| compound | space group | case | theory | remark | result |
|---|---|---|---|---|---|
| MgCo/a-HfSiO$_{4}$ interface | - | - | ML-r²SCAN | a learned potential made the glass | W$_{sep}$ (unrelaxed) 1.29 J m-2 |
| BeCd$_{3}$Sn$_{4}$P$_{8}$ | P2, monoclinic | - | ML-HSE | - | predicted E$_{g}$ 1.43 eV |
| junction between β-(Al$_{x}$Ga$_{1-x}$)$_{2}$O$_{3}$ (x = 0.375) and β-AlIn$_{x}$Ga$_{1-x}$O$_{3}$ (x = 0.5), pseudomorphic on β-Al$_{1.5}$Ga$_{0.5}$O$_{3}$(010) | - | - | an ML model of a dielectric-dependent hybrid with spin–orbit coupling | this method failed a lab check | valence band offset E$_{v}$(β-Al$_{0.75}$Ga$_{1.25}$O$_{3}$) − E$_{v}$(β-AlIn$_{0.5}$Ga$_{0.5}$O$_{3}$) -0.03 eV |
| Mg16Hf7NbO32 | C2/m | - | ML-r²SCANh | - | predicted E$_{g}$ 1.81 eV |
| SrPtO$_{3}$ | Pbca, orthorhombic | (1 1 1) slab, from the bulk band edges | ML-HSE | - | ionization potential (IP) 6.12 eV |
| Ba17In2Sb6O11 | P21 | (11-1) surface | ML-BEEF-vdW, on RPBE's structures | - | BEEF-vdW-computed energy of adsorption for OOH 1.94 eV |
| Lu$_{2}$Te$_{3}$ | Fddd, orthorhombic | N-on-Te substitution (N$_\text{Te}$) | ML-r²SCAN+rVV10 with HSE06 band edges | further charges may be stable | (0/1−) thermodynamic transition level above the valence band edge 0.02 eV |
| Sc$_{2}$Fe$_{2}$GeSiB | Cm, monoclinic | (1 3 0) slab | ML-r²SCAN | - | surface energy 1.80 J m-2 |
| BaYGe | I4/mmm | (001) surface | ML-r²SCAN | - | work function Φ 1.87 eV |
| Mn$_{5}$S$_{8}$ | P6$_{3}$/mmc, hexagonal | - | ML-r²SCAN | - | predicted E$_{g}$ 0.00 eV |
| melt-quenched amorphous silicon tantalum yttrium oxide (Ta/(Si+Ta+Y) = 0.36, Y/(Si+Ta+Y) = 0.04) | - | - | ML-r²SCAN | a learned potential made the glass | formation energy E$_{f}$ -2.96 eV atom⁻¹ |
| Pt$_{3}$Se$_{2}$ homobilayer | - | - | ML-r²SCAN+rVV10 | this method failed a lab check | interlayer separation energy 0.565 J m-2 |
| LaVSe$_{2}$O$_{2}$ | P1, triclinic | - | ML-r²SCAN | - | m$_{h}$* 1.00 m_e |
| junction between La$_{x}$Y$_{1-x}$AlO$_{3}$ (x = 0.5) and sodium antimonate, pseudomorphic on LaAlO$_{3}$(001) | - | - | an ML model of a dielectric-dependent hybrid with spin–orbit coupling | this method failed a lab check | conduction band offset E$_{c}$(NaSbO$_{3}$) − E$_{c}$(La$_{0.5}$Y$_{0.5}$AlO$_{3}$) -3.42 eV |
| melt-quenched amorphous YSiON (21 at.% Y, 17.2 at.% Si, 53.8 at.% O and 8 at.% N) | - | - | ML-r²SCAN | a learned potential made the glass | formation energy E$_{f}$ -3.17 eV atom⁻¹ |
| Li$_{2}$Ti$_{2}$Tc$_{2}$O$_{9}$ | P$\bar{3}$c1, trigonal | O vacancy diffusion, ion charge: -2, path: the easiest | ML-r²SCAN on a learned potential's paths | - | migration energy barrier 1.10 eV |
| palladium(001) coating on lithium phosphate (110) | - | - | ML-r²SCAN+rVV10 | this method failed a lab check | work of separation (WoS) 0.67 J m-2 |
| AuGa$_{5}$O$_{8}$ | C2, monoclinic | - | ML-r²SCAN+rVV10 | - | bulk modulus K 153 GPa |
| SnAs homobilayer | - | - | ML-r²SCAN+rVV10 | this method failed a lab check | interlayer separation energy 0.356 J m-2 |
| melt-quenched amorphous S-Te-Sb (32 at.% Te and 26 at.% Sb, balance S) | - | - | ML-r²SCAN+D3 | a learned potential made the glass | formation energy E$_{f}$ -0.06 eV atom⁻¹ |
| Cu$_{3}$Hf/a-Al$_{2}$O$_{3}$ interface | - | - | ML-r²SCAN | a learned potential made the glass | W$_{sep}$ (unrelaxed) 1.75 J m-2 |
| Ga3Sn2AuCl16 | C2/m | - | ML-r²SCAN+rVV10 | - | electron effective mass m* 5.7 m_e |
| a-SiO$_{2}$ gate dielectric on Si$_{3}$Ge | - | - | ML-r²SCAN with hybrid band edges | a learned potential made the glass; this method failed a lab check | electron barrier height 3.44 eV |
| BaCuAsS4 | I-4 | - | ML-r²SCAN+rVV10 | - | bulk modulus K 34.7 GPa |
| KTaCl6 | R-3 | (11-20) surface | an ML model of the study of adsorption in HSE06+D4 (starting from r²SCAN+rVV10's structures) | - | ΔE_C* (HSE06+D4) 4.80 eV |
| CuC$_{2}$Se$_{2}$O$_{6}$F$_{6}$ homobilayer | - | - | ML-r²SCAN+rVV10 | this method failed a lab check | interlayer separation energy 0.202 J m-2 |
| amorphous As54Sb22In11Te13 | - | - | ML-r²SCAN+rVV10 | a learned potential made the glass | ΔE$_{f}$ 0.01 eV atom⁻¹ |
| RhAs$_{2}$ | P2$_{1}$/c, monoclinic | interstitial H atom (H$_\text{i}$), Δμ at the growth limit of lowest defect ΔH$_{f}$ | ML-r²SCAN with HSE06 band edges | further charges may be stable | defect formation energy E^f for a mid-gap Fermi level 1.58 eV |
| BaSrAl4O8 | P21 | - | ML-r²SCAN+U | - | electron effective mass m* 0.43 m_e |
| TiTaC | P$\bar{3}$m1, trigonal | (0001) slab | ML-r²SCAN | - | surface energy 2.16 J m-2 |
| hexagonal aluminum nitride (10$\bar{1}$0) covered by rhombohedral antimony(0001) | - | - | ML-r²SCAN+rVV10 | this method failed a lab check | work of interfacial separation 0.67 J m-2 |
| Fe$_{6}$Nb$_{13}$ | R$\bar{3}$, rhombohedral | - | ML-r²SCAN | - | bulk modulus K 171 GPa |